Estimates from a network trained on simulations for real and hypothetical materials (not calculations)

Formula  Space group  System  Method  Remark  Result
NdAl3(BO3)4  P21, monoclinic  -  ML-r2SCAN meta-GGA  -  ΔHf -3.05 eV atom⁻¹
Al3BC3 (10-10) surface  P63/mmc, hexagonal  -  an ML model of the study of adsorption in HSE06 (starting from r2SCAN's structures)  -  E_ads(H) from HSE06 -0.02 eV
Y2GeSO8  I-4, tetragonal  -  ML-r2SCAN meta-GGA  -  static dielectric constant 12.4
Y2ScMn2In2F  C2  -  ML-r2SCAN meta-GGA  -  unscreened plasma frequency 1.59 eV
CuPO (010) surface  Pnma, orthorhombic  -  ML-DFT (PBEsol)  -  work function 5.10 eV
amorphous Si0.6Zr0.4O2/gallium arsenide interface  -  -  ML-r2SCAN with hybrid band edges  a learned potential made the glass; this method failed a lab check  conduction-edge offset (Si0.6Zr0.4O2 minus GaAs) 2.75 eV
AuIn2/silicon (110), with interfacial Sn  -  -  ML-r2SCAN meta-GGA  -  γ_int 0.92 J/m^2
HfTi2C3  P-3m1, trigonal  -  ML-DFT-LDA  -  bulk modulus B0 269 GPa
Si0.5625Ge0.40625Sn0.03125/ZnS0.8125Te0.1875 on InP(001)  -  -  ML-HSE06 + SOC  this method failed a lab check  CBM of ZnS0.8125Te0.1875 relative to Si0.5625Ge0.40625Sn0.03125 0.43 eV
Ca5Hf5Zn2Hg3 (110) surface  Cmmm, orthorhombic  -  ML-r2SCAN meta-GGA  -  work function 3.03 eV
Ba2CaMoO6  P-1  (001) surface  ML-r2SCAN meta-GGA  -  valence band maximum below the vacuum level 4.37 eV
Fe3PdTa8  P2/m, monoclinic  -  ML-r2SCAN meta-GGA  -  ΔHf -0.06 eV atom⁻¹
amorphous La0.9Sr0.1O1.45/4H-SiC interface  -  -  ML-r2SCAN with hybrid band edges  a learned potential made the glass; this method failed a lab check  conduction-edge offset (La0.9Sr0.1O1.45 minus 4H-SiC) -0.06 eV
a-ZnO-SiO2-Y2O3-SrO (13.8 mol% SiO2, 9.5 mol% SrO and 5.8 mol% Y2O3, balance ZnO)  -  -  an ML model of a learned potential  -  mass density 4.15 g/cc
SrLaAgSe3  P21/m, monoclinic  -  ML-r2SCAN meta-GGA  -  hole mass 1.04 m0
BaCu2BSe4  I-42m, tetragonal  -  ML-r2SCAN meta-GGA  -  estimated band gap 0.00 eV
Ni(001) on Nb2O5(110) (B-type pentoxide structure)  -  -  ML-r2SCAN+rVV10  this method failed a lab check  work of interfacial separation per unit area 1.52 J/m^2
ScSbO4  P3121  -  ML-r2SCAN meta-GGA  -  ε∞ 3.20
Al7In2BSb8P2  C2  -  ML-r2SCAN+rVV10  -  modulus of rigidity (G) 34.2 GPa
C4H10Cu2I2O2  C2/c, monoclinic  -  ML-r2SCAN+rVV10  -  estimated band gap 2.47 eV
LiBeCu3Bi4 (100) surface  P-43m, cubic  -  ML-r2SCAN+rVV10  -  surface formation energy 0.62 J/m^2
Zr3InC2  P63/mmc, hexagonal  In_i diffusion, path: the easiest  ML-r2SCAN on a learned potential's paths  -  Em 0.27 eV
Ni5SnN  P4/mmm  -  ML-r2SCAN meta-GGA  -  estimated band gap 0.00 eV
P-421c Pd4Se(100) on I-42d AgGaSe2(110)  -  -  ML-r2SCAN+rVV10 with HSE06 band edges  this method failed a lab check  barrier height ΦBn 0.44 eV
Y2NbTlO4  P4/mmm, tetragonal  -  ML-r2SCAN meta-GGA  -  bulk modulus B0 119 GPa
trigonal titanium diselenide (0001)/rhombohedral Bi2Te2Se (0001) junction  -  -  ML-r2SCAN+rVV10  this method failed a lab check  interface separation energy 0.28 J/m^2
Pa-3 MgTe2(100) on P63/mmc Sc2O2S(0001)  -  -  ML-r2SCAN+rVV10  this method failed a lab check  interface separation energy 0.36 J/m^2
BaRh2Ge4S6  Pbca, orthorhombic  -  ML-r2SCAN+rVV10  -  bulk modulus B0 84 GPa
a-Al0.7Ti0.3O1.14N0.34  -  -  an ML model of a learned potential  -  mass density 3.47 g/cc
Nb(110) on TaN(10−10) (tungsten carbide structure)  -  -  ML-r2SCAN+rVV10  this method failed a lab check  work of interfacial separation per unit area 3.82 J/m^2
cubic V3Sn (111) on a cubic cesium lead bromide (110) substrate, lattice match 2  -  -  ML-r2SCAN+rVV10 with HSE06 band edges  this method failed a lab check  barrier height ΦBn 0.63 eV
CaCd electrode on amorphous zirconia, with 2 interfacial O atoms per nm²  -  -  ML-r2SCAN meta-GGA  a learned potential made the glass  unrelaxed interfacial separation energy per unit area 3.26 J/m^2